1. C4H2N2O2STl2 [P21/c]: ML-r2SCAN+rVV10 shifted to the HSE06 gap onset of direct absorption at 10 per μm 3.72 eV
2. HoSeO3F [P21/c, no. 14]: ML-r2SCAN shifted to the HSE06 gap onset of direct absorption at 10 per μm 6.24 eV
3. MoBiS4F [C2/m, no. 12]: ML-r2SCAN shifted to the HSE06 gap onset of direct absorption at 10 per μm 2.19 eV
4. RhRbCs2F6 [Fm-3m, no. 225]: ML-r2SCAN shifted to the HSE06 gap onset of direct absorption at 10 per μm 7.98 eV
5. K2TlSbO5 [Immm]: ML-r2SCAN shifted to the HSE06 gap onset of direct absorption at 10 per μm 3.83 eV
6. Ni3P2O8 [Cccm, no. 66]: ML-r2SCAN+U shifted to the HSE06 gap onset of direct absorption at 10 per μm 5.64 eV
7. CoSc2MgNa2Cl12 [P-3m1, no. 164]: ML-r2SCAN+U shifted to the HSE06 gap onset of direct absorption at 10 per μm 5.50 eV
8. CsBePO3F2 [P213]: ML-r2SCAN shifted to the HSE06 gap onset of direct absorption at 10 per μm 9.76 eV
9. SnCs5P3 [C2/m, no. 12]: ML-r2SCAN+rVV10 shifted to the HSE06 gap onset of direct absorption at 10 per μm 2.11 eV
10. C10H32CuN2O14P4 [P-1, no. 2]: ML-r2SCAN+rVV10 shifted to the HSE06 gap onset of direct absorption at 10 per μm 6.65 eV
11. MgFrP [P4/nmm, no. 129]: ML-r2SCAN+rVV10 shifted to the HSE06 gap onset of direct absorption at 10 per μm 2.88 eV
12. AuCuTl2F6 [I4/mmm, no. 139]: ML-r2SCAN shifted to the HSE06 gap+SOC onset of direct absorption at 10 per μm 1.76 eV
13. PaCa2Ag3S6 [C2/m, no. 12]: ML-r2SCAN+rVV10 shifted to the HSE06 gap onset of direct absorption at 10 per μm 3.06 eV
14. Ca2AlAsO6 [P4mm]: ML-r2SCAN+U shifted to the HSE06 gap onset of direct absorption at 10 per μm 6.07 eV
15. AgLa3FeC6O12 [C2/c, no. 15]: ML-r2SCAN+U shifted to the HSE06 gap onset of direct absorption at 10 per μm 4.83 eV
16. CsPb2F5 [Immm]: ML-r2SCAN shifted to the HSE06 gap+SOC onset of direct absorption at 10 per μm 4.91 eV